Machine-learning estimates, not calculations

formula & case & method & remark & result \\
\hline
monoclinic HfO2 & lithium interstitial neighboring a nitrogen interstitial (Li_i–N_i) & ML-estimated HSE06 & - & complex binding energy for Li_i⁺ + N_i³⁺ -> (Li_i-N_i)⁴⁺ (> 0 is attractive) -0.15 eV \\
zinc-blende AsGa & beryllium substitutional on gallium neighboring a chlorine interstitial (Be_Ga–Cl_i) & estimated HSE06 & shallow levels aren't counted & (0/-) CTL above the VBM 1.09 eV \\